At the ML-r²SCAN level, CaTlPS₂O₂ (P422, no. 89) shows an effective mass (holes) of 1.22 m0. According to ML-r²SCAN, InTeF (P6̄m2, no. 187) has an effective mass (holes) of 0.56 m0. According to ML-r²SCAN, the sodium indium oxide Na₅InO₄ (Pmmn, no. 59) has an effective mass (holes) of 9.2 m0. According to ML-r²SCAN, C₆H₆IN (I4̄2d, no. 122) has an effective mass (holes) of 4.5 m0. According to ML-r²SCAN, KSbF6 (C2) has an effective mass (holes) of 22.6 m0. According to ML-r2SCAN+U, Ba₈Sr₄Ti₃Mn₃O₂₄ (P4/nmm, no. 129) has an effective mass (holes) of 1.92 m0. At the ML-r²SCAN level, Li7TaH10Se (Pm-3m) shows an effective mass (holes) of 0.86 m0. At the ML-r2SCAN+rVV10 level, RbCsAs₂P (Fmmm, no. 69) shows an effective mass (holes) of 0.60 m0.